Neural-network predictions

Calculations on the C10H12Cl10S8(010) surface (space group P-1) (from the bulk band edges) with ML-r2SCAN+rVV10 yield an IP of 5.36 eV. With ML-HSE06, we obtain for the InPo4RhZn2(011) surface (space group P-1) (from the bulk band edges) an IP of 4.61 eV. Calculations on the MnRb2S4Sn(100) surface (space group I-4) (from the bulk band edges) with ML-r2SCAN+rVV10 yield an IP of 5.85 eV. With ML-r2SCAN+U, we obtain for the F2Fe2O7P2Sr(100) surface (space group Pmmn) (from the bulk band edges) an IP of 5.50 eV.